Values estimated by a neural network for possibly hypothetical materials

[ML-r2SCAN] amorphous Au0.51Ni0.3P0.19 alloy (remark: a learned potential made the glass; the modulus is about 15% above a fully relaxed glass's): Young's modulus = 70 GPa